Estimated by a model fitted to DFT

compound  system  functional  remark  result
m-HfO2  silicon–iodine defect pair (Si_Hf–I_O)  ML-estimated HSE06  shallow levels aren't counted  transition level above valence band (+1/-1) 4.82 eV
alpha-quartz SiO2  lithium–potassium defect pair (Li_i–K_i)  ML-HSE06  shallow levels aren't counted  transition level above valence band (+2/0) 5.03 eV